Estimates, from a fitted model

# ML-estimated thermal conductivity [W/m·K]; ML-estimated enthalpy of formation ΔH_f [eV atom⁻¹]; ML-estimated melting point [K]; ML-estimated bulk modulus [GPa]; ML-estimated Debye temperature θ_D [K]
B2O10TiZn5, 2.50 -2.3 1460 130 460
Eu2Te5, 5.4 -1.1 1278 40 170
BiCsO6Ti2, 1.39 -2.6 1368 75 340
Co3CsMo3 (No. 176), 8.1 0.07 1340 80 240
As8La2SnZn7, 1.59 -0.57 1391 65 280
Mg0.76Be0.24Se, 3.95 -1.3 1561 58 290
Cs3Na3PtS5, 0.71 -1.1 996 23 180
CdLiSb, 3.12 -0.44 966 41 240